ML-r²SCAN+U gives KNiO4P [Pnma, #62] a mean-field transition temperature TMF of 26.4 K.
ML-r2SCAN gives Fe3Ni3Pd2 [Pmmm, #47] a resistivity–mean free path product (ρλ) of 10.2 ×10⁻¹⁶ Ω m².